| compound | symmetry | system | functional | remark | (0/-) thermodynamic transition level above the valence band edge [eV] |
|---|---|---|---|---|---|
| hexagonal Sc(BF$_4$)$_3$ | No. 176 | point defect O$_{F}$ | ML-r2SCAN with HSE06 band edges | further charges may be stable | 4.38 |
| cubic ordered In$_{0.875}$Al$_{0.125}$As | No. 216 | point defect Zn$_{In}$ | ML-r2SCAN+rVV10 with HSE06 band edges | further charges may be stable | 0.02 |
| tetragonal Li$_2$HgO$_2$ | No. 139 | point defect N$_{O}$ | ML-HSE06 | further charges may be stable | 2.28 |
| tetragonal ordered In$_{0.75}$Al$_{0.25}$P | No. 121 | point defect Mg$_{In}$ | ML-r2SCAN+rVV10 with HSE06 band edges | further charges may be stable | 0.05 |
| pyrite-type PtAs$_2$ | - | point defect O$_{As}$ | ML-r2SCAN with HSE06 band edges | further charges may be stable | 0.51 |
| orthorhombic ScAlTiO$_5$ | No. 62 | point defect Cl$_{O}$ | ML-r2SCAN with HSE06 band edges | further charges may be stable | 4.80 |
| InGaAs2 | I-42d | Si on Ga's site | ML-HSE06 | further charges may be stable | 1.33 |
| monoclinic HfO$_2$ | No. 14 | point defect Pr$_{Hf}$ | ML-HSE06 | further charges may be stable; 4f levels left out | 0.61 |
| trigonal CaZn$_2$As$_2$ | No. 164 | point defect V$_{Ca}$ | ML-r2SCAN+rVV10 with HSE06 band edges | further charges may be stable | 0.02 |
| LaCuOS | P4/nmm | Br on O's site | ML-HSE06 | further charges may be stable | 2.75 |
| cubic Ba$_2$MgWO$_6$ | No. 225 | point defect Co$_{Mg}$ | ML-r2SCAN with HSE06 band edges | further charges may be stable | 3.76 |
| triclinic LiGeSe$_2$ | No. 2 | point defect N$_{Se}$ | ML-HSE06 | further charges may be stable | 0.63 |
| AgVN2 | I-42d | silver antisite on the nitrogen site | ML-PBE0 | further charges may be stable | 1.31 |
| rhombohedral AgCu$_3$O$_2$ | No. 166 | point defect H$_{i}$ | ML-HSE06 | further charges may be stable | 1.76 |
| orthorhombic Y$_4$GeO$_8$ | No. 62 | point defect B$_{Ge}$ | ML-HSE06 | further charges may be stable | 0.92 |
| Zr3N4 | Pnma | Al on Zr's site | ML-HSE06 | further charges may be stable | 0.06 |
| orthorhombic Ca$_2$Pb | No. 62 | point defect Sn$_{Pb}$ | ML-r2SCAN with HSE06 band edges | further charges may be stable | 0.45 |
| monoclinic Au$_2$SnMoS$_6$ | No. 6 | point defect V$_{Au}$ | ML-r2SCAN with HSE06 band edges | further charges may be stable | 0.12 |
| hexagonal RaO | No. 194 | point defect H$_{O}$ | ML-r2SCAN with HSE06 band edges | further charges may be stable | 3.42 |
| tetragonal AgBSi$_2$ | No. 122 | point defect Si$_{B}$ | ML-HSE06 | further charges may be stable | 0.77 |
| triclinic ordered GeSe$_{0.875}$S$_{0.125}$ | No. 2 | point defect Al$_{Ge}$ | ML-HSE06 | further charges may be stable | 0.86 |
| Zn12TeSe8S3 | I-4m2 | Li on Zn's site | ML-HSE06 | further charges may be stable | 0.10 |
| monoclinic IrPS | No. 14 | point defect V$_{P}$ | ML-HSE06 | further charges may be stable | 1.36 |